Estimated by a model fitted to DFT

wurtzite gallium(III) nitride, H–La complex (H_{i}–La_{Ga}) | estimated HSE06 | pairing energy (positive if bound) for La_{Ga}^{0} + H_{i}^{+1} → (La_{Ga}-H_{i})^{+1}: 0.66 eV
4H-SiC [P63mc], Cl on Si's site next to N on C's site | ML-HSE06 | pairing energy (positive if bound) for Cl_{Si}^{0} + N_{C}^{+1} → (Cl_{Si}-N_{C})^{+1}: 1.29 eV
cubic scandia [No. 206], vacancy–As complex (V_{O}–As_{O}) | ML-HSE06 | pairing energy (positive if bound) for As_{O}^{+5} + V_{O}^{+2} → (As_{O}-V_{O})^{+7}: -1.69 eV
hafnium orthosilicate [No. 141], Sr–C complex (Sr_{Si}–C_{O}) | estimated HSE06 | pairing energy (positive if bound) for E_F at midgap: 2.25 eV
rhombohedral LaAlO3 [R-3c], Li on La's site next to interstitial O | estimated HSE06 | pairing energy (positive if bound) for Li_{La}^{0} + O_{i}^{0} → (Li_{La}-O_{i})^{0}: 1.86 eV
MgO [Fm-3m], C on O's site next to interstitial N | ML-estimated HSE06 | pairing energy (positive if bound) for C_{O}^{0} + N_{i}^{0} → (C_{O}-N_{i})^{0}: 2.41 eV
zinc-blende ZnS [F-43m], Ni on Zn's site next to interstitial Mn | ML-HSE06 | pairing energy (positive if bound) for Ni_{Zn}^{0} + Mn_{i}^{+3} → (Ni_{Zn}-Mn_{i})^{+3}: 0.31 eV
zinc-blende SiGe [F-43m], Ag on Si's site next to interstitial O, an ordered alloy | ML-predicted HSE06 | pairing energy (positive if bound) for neutral defects: 0.32 eV
rutile SnO2, Re on Sn's site next to interstitial Ni | ML-predicted HSE06 | pairing energy (positive if bound) for Re_{Sn}^{+1} + Ni_{i}^{0} → (Re_{Sn}-Ni_{i})^{+1}: 0.45 eV
zinc-blende InP [F-43m], O on P's site next to a vacancy of In | estimated HSE06 | pairing energy (positive if bound) for neutral defects: 2.06 eV
bixbyite indium(III) oxide [No. 206], vacancy–Sc complex (V_{O}–Sc_{In}) | estimated HSE06 | pairing energy (positive if bound) for neutral defects: -0.01 eV
beta-Si3N4 [P63/m], Hf on Si's site next to interstitial Na | ML-predicted HSE06 | pairing energy (positive if bound) for E_F at the VBM: 0.25 eV